Estimates for ideal, clean interfaces

estimated r2SCAN+rVV10 predicts that a LuPd(111) (Pm-3m)/TaGe2(10-11) (P6222) stack has a W_sep of 3.01 J m⁻².
estimated r2SCAN+rVV10 predicts that Cmcm YSi(001) on F-43m ZnS(100) (remark: this method failed a lab check: work of separation) has a W_sep of 1.54 J m⁻².
estimated r2SCAN+rVV10 predicts that a CuPN2(100) (I-42d)/KCl(100) (Fm-3m) stack has a W_sep of 0.63 J m⁻².
estimated r2SCAN+rVV10 predicts that a Sr2NBr(10-14) (R-3m)/CsAu(110) (Pm-3m) stack has a W_sep of 0.47 J m⁻².